Estimates for ideal, clean interfaces

- orthorhombic perovskite BaTiO3 (010) deposited on HfGeTe4 (010): ML-r2SCAN+rVV10 work of separation 0.34 J/m²
- Sr (111) on top of CaZrO3 (001): ML-r2SCAN+rVV10 (remark: this method failed a lab check: a work of adhesion's change between two substrates) work of separation 0.75 J/m²
- LaZn (110) deposited on Mo (111): ML-r2SCAN+rVV10 work of separation 3.15 J/m²
- CoSn2 (101) deposited on TaSe3 (001): ML-r2SCAN+rVV10 work of separation 0.63 J/m²
- Pm-3n Nb3Te(110) on Pm-3m CsBr(110): ML-r2SCAN+rVV10 (remark: this method failed a lab check: work of separation) work of separation 0.72 J/m²
- V2C (010) deposited on Co2B (101): ML-r2SCAN+rVV10 work of separation 4.97 J/m²
- Al3Sc(111) on BiOCl(001) (matlockite structure): ML-r2SCAN+rVV10 (remark: this method failed a lab check: a work of adhesion's change between two substrates) work of separation 0.44 J/m²
- In2Ge2O7 (010) deposited on Ag3PS4 (010): ML-r2SCAN+rVV10 work of separation 0.6 J/m²
- PtIn2 (110) deposited on NaMgF3 (001): ML-r2SCAN+rVV10 (remark: this method failed a lab check: work of separation) work of separation 0.41 J/m²
- Ra (110) deposited on ZrMo2 (110): ML-r2SCAN+rVV10 work of separation 1.67 J/m²
- GaS (0001) deposited on In6WO12 (0001): ML-r2SCAN+rVV10 work of separation 0.34 J/m²
- VH2 (111) deposited on Ar (111): ML-r2SCAN+rVV10 (remark: this method failed a lab check: work of separation) work of separation 0.17 J/m²